Surrogate-model predictions

Q: What does estimated HSE06 give for the nearest-neighbour pair of a vacancy left by a missing As atom and substitutional F on the As site in zinc-blende GaAs?
A: The neutral complex dissociation energy is 1.31 eV.

Task: estimate the estimated HSE06 result for a complex of a C_Si substitution and manganese at a silicon site in diamond cubic Si (space group Fd-3m).
Answer: binding energy (positive if they attract) (C_Si(0) + Mn_Si(-1) → C_Si–Mn_Si(-1)) 0.66 eV

Q: What does ML-HSE06 give for the Al_Si-Ge_Zr pair in ZrSiO4 (space group I41/amd)?
A: The complex binding energy with E_F at the valence band's top is 0.25 eV.

Task: estimate the ML-HSE06 result for the nearest-neighbour configuration of In at a site normally held by Ge and substitutional Zn on the Ge site in α-Ge.
Answer: binding energy (positive if they attract) (between neutral defects) 0.06 eV

Task: estimate the surrogate HSE06 result for a nearest-neighbor pair of Mg substituting for Ge and substitutional Ga on the Ge sublattice in alpha-quartz GeO2 (space group P3121).
Answer: binding energy (attraction positive) for Ga_Ge(0) + Mg_Ge(0) → Ga_Ge–Mg_Ge(0) 1.49 eV

Task: estimate the estimated HSE06 result for Zn at a Si site beside substitutional Al on the Si sublattice in 4H-SiC (space group P63mc).
Answer: binding energy associated with Al_Si(-1) + Zn_Si(-1) → Al_Si–Zn_Si(-2) -0.32 eV

Q: What does surrogate HSE06 give for the Al_Si-H_i complex in α-quartz SiO2?
A: The binding energy (positive if they attract) (between neutral defects) is 5.93 eV.

Task: estimate the surrogate HSE06 result for the Sr_Zr-W_Zr pair in monoclinic ZrO2.
Answer: charge-neutral pair binding energy 4.99 eV

Q: What does estimated HSE06 give for F in place of one C atom paired with a C vacancy in diamond (C)?
A: The binding energy for F_C(-1) + v_C(-1) → F_C–v_C(-2) is 3.97 eV.

Task: estimate the surrogate HSE06 result for an extra, interstitial K atom beside Ge at a Ga site in wurtzite GaN (space group P63mc).
Answer: defect-pair binding energy for Ge_Ga(+1) + K_i(+1) → Ge_Ga–K_i(+2) -0.44 eV

Q: What does ML-estimated HSE06 give for a nearest-neighbor pair of an extra, interstitial K atom and interstitial Cr in beta-Ga2O3?
A: The binding energy of the +3 complex is -0.56 eV.

Task: estimate the ML-predicted HSE06 result for the Fe_La-Ge_La pair in hexagonal La2O3.
Answer: pair binding energy at total charge +1 0.27 eV

Q: What does estimated HSE06 give for a complex of an extra Cl atom between lattice sites and B substituting for N at nearest-neighbour separation in hexagonal BN?
A: The binding energy (positive if they attract) (B_N(0) + Cl_i(+1) → B_N–Cl_i(+1)) is 2.03 eV.

Q: What does ML-HSE06 give for the 1NN complex of Ag occupying one Hf site with N substituting for O in m-HfO2?
A: The binding energy (positive if they attract) (Ag_Hf(-1) + N_O(+4) → Ag_Hf–N_O(+3)) is 3.15 eV.

Task: estimate the ML-predicted HSE06 result for Zr at a site normally held by Al paired with Sn on the Al sublattice at nearest-neighbour distance in α-Al2O3.
Answer: complex binding energy, Sn_Al(-1) + Zr_Al(0) → Sn_Al–Zr_Al(-1) 1.14 eV

Q: What does surrogate HSE06 give for the Be_Si-Zr_Si pair in beta-Si3N4 (space group P63/m)?
A: The energy released by the reaction Be_Si(0) + Zr_Si(0) → Be_Si–Zr_Si(0) is 0.7 eV.

Task: estimate the ML-HSE06 result for the In-on-Mo substitution directly beside Hf occupying one Mo site in molybdenite (MoS2) (space group P63/mmc).
Answer: binding energy with pair and constituents neutral 0.16 eV

Task: estimate the estimated HSE06 result for Pd in place of one Ge atom paired with a Cu interstitial in SiGe, ordered as zinc blende (the real alloy is random).
Answer: binding energy (positive if they attract) (Fermi level at mid-gap) 0.79 eV

Q: What does estimated HSE06 give for N on the O sublattice and Cu at an interstitial site side by side in rutile SnO2?
A: The binding energy for N_O(0) + Cu_i(+1) → N_O–Cu_i(+1) is 0.71 eV.

Q: What does ML-HSE06 give for interstitial Fe beside Cu replacing a Ga atom in cubic GaP?
A: The fixed-charge binding energy for Cu_Ga(-1) + Fe_i(+1) → Cu_Ga–Fe_i(0) is 0.96 eV.

Task: estimate the ML-predicted HSE06 result for the As_O-Ga_O pair in MgO (space group Fm-3m).
Answer: binding energy for As_O(+3) + Ga_O(+5) → As_O–Ga_O(+8) -1.81 eV

Q: What does ML-HSE06 give for N on P's site next to a vacancy of In in zinc-blende InP (space group F-43m)?
A: The pair binding energy (N_P(0) + v_In(-2) → N_P–v_In(-2)) is 0.39 eV.

Q: What does ML-predicted HSE06 give for C on O's site next to In on Y's site in bixbyite Y2O3?
A: The binding energy (attraction positive) for C_O(+1) + In_Y(0) → C_O–In_Y(+1) is 1.08 eV.

Q: What does ML-predicted HSE06 give for Sc occupying one Al site in the first coordination shell of substitutional Ga on the N site in wurtzite AlN (space group P63mc)?
A: The E_B (neutral) is 0.28 eV.